Output of a DFT surrogate for materials that may not exist.

Ca3Au3Pt8 (C2/m)
functional: ML-r²SCAN
ωp: 3.24 eV

Zr2Pd3 (I4/mmm)
functional: ML-r²SCAN
ωp: 4.11 eV

Ti2InAg6Sb3W4 (Cmmm)
functional: ML-r²SCAN
ωp: 2.99 eV

NiTiTe4 (P2/m)
functional: ML-r²SCAN
intraband plasma energy at the r2SCAN level: 3.01 eV